Estimates, from a fitted model

# ML-estimated electronic dielectric constant; ML-estimated incompressibility [GPa]; ML-estimated Youngs modulus [GPa]; ML-estimated mean atomic volume [Å³/atom]; ML-estimated band gap [eV]
Cd2ScLaO5 4.33 128 131 14.01 3.40
Yb2Te3 11.0 48.1 53 31.7 0.86
NaLaSiO4 3.20 96 120 13.18 6.62
V2S2O9 3.40 43.8 106 11.69 2.49
Cr0.2Fe1.8SiO4 3.51 144 139 10.88 2.89
BeNd6Ti4O18 4.89 163 212 12.09 3.72
InGa2As3 11.4 68 94 24.2 0.98
Li2VPO6 3.16 55 91 11.02 3.20
AgGa0.8Al0.2S2 5.6 67 58 21.2 2.81
Pb1.83Mg0.53Nb1.47O6.39 (Fd-3m) 5.6 101 126 13.59 3.44
Ga2NiSe4 8.2 39.1 54 22.4 1.17
BaNdFeO4 4.82 126 153 14.43 2.27
RbZnBr3 2.98 13.5 17.3 32.6 4.93
Cd2Si (Fm-3m) 17.3 63 82 21.9 0.53
GaAs3 13.8 52 85 21.9 0.93
P2GeS6 5.2 14.3 22.1 24.5 2.78
Ca2Ti8Cu7Se25 15.5 73 74 20.8 0.17
Eu2Fe2O5 6.1 138 155 12.44 1.72
Cu2ZnSnS0.71Se3.29 8.7 63 67 22.4 1.12
InP0.4Sb0.6 13.1 57 66 30.4 0.39
RuS1.8624Se0.0576 (Pa-3) 13.3 188 309 14.76 1.35
LaCrSe3 11.8 83 95 22.3 0.65
LiNbSiO5 3.68 93 155 11.57 4.42
KYPF9 1.83 26.9 30.7 14.93 10.20
LaSi6N9 4.58 182 269 11.52 4.50
BaCr2S4 7.1 67 86 20.7 1.46
C0.23In0.008Al0.012Ga0.75N 4.47 141 175 12.04 3.63
NiGaSe2 10.5 52 58 20.6 1.03
SrSe0.94S0.06 4.67 47.5 72 30.1 3.81
TlAlTe2 9.7 23.0 36.2 30.8 1.27
Ge2P2Se5 9.2 21.6 33.3 25.4 1.71
Cu2Ag3Br7 5.0 21.2 19.1 25.4 1.54